Estimates, from a fitted model

Columns: ML-estimated volume per atom [Å³/atom]; ML-estimated ΔH_f [eV/atom]
LiAgH$_6$C$_6$O$_4$ is 10.04, -0.56
Nd2SeBr10 is 33.9, -1.4
Y$_{0.98}$Ce$_{0.02}$PO$_4$ is 11.98, -3.4
I213 Hg3Te2H2 is 23.2, 0.01
NdOsKO is 21.6, -1.2
FeHg$_2$(CN)$_6$ is 18.01, 0.42
K$_3$CaMg$_3$AlF$_{14}$ is 13.37, -3.7
InSb$_2$Se$_4$Cl (#12) is 26.8, -0.47